# Output of a DFT surrogate for materials that may not exist

Ru(11-20) contact to ML InSe by ML-r²SCAN+rVV10 with HSE06 band edges (remark: this method failed a lab check) → Schottky barrier Φ_n 1.0 eV
Os(10-10) contact to ML MoSi2N4 by ML-r²SCAN+rVV10 with HSE06 band edges (remark: this method failed a lab check) → Schottky barrier Φ_n 0.5 eV
HfSiS contact to ML SnSe2 by ML-r²SCAN+rVV10 with HSE06 band edges (remark: this method failed a lab check) → Schottky barrier Φ_n 0.2 eV
monolayer HfS2 on Zn(0001) by ML-r²SCAN+rVV10 with HSE06 band edges (remark: this method failed a lab check) → Schottky barrier Φ_n 0.3 eV